crystal & space group & system & functional & remark & result \\
\hline
a-Ga-Bi-O (cation ratio Ga:Bi = 53:47) & - & - & ML-r²SCAN+rVV10 & a learned potential made the glass & dens. 6.99 g/cc \\
Mo & - & dilute P impurity & ML-r²SCAN & - & impurity solution energy relative to its pure element -0.04 eV \\
Lu2SnO5 & P21/c & (001) surface, from the bulk band edges & ML-r²SCAN & - & valence band maximum below the vacuum level 6.33 eV \\
SrNb$_2$O$_5$ & Amm2 & - & ML-r²SCAN & - & ρ(300 K) 32.7 uOhm cm \\